# Values estimated by a neural network for materials that may not exist (not calculations)

With ML-r²SCAN+rVV10 with HSE06 band edges, we obtain for the BiOBr monolayer/Ta2Se interface (remark: this method failed a lab check) an electron barrier of -0.41 eV.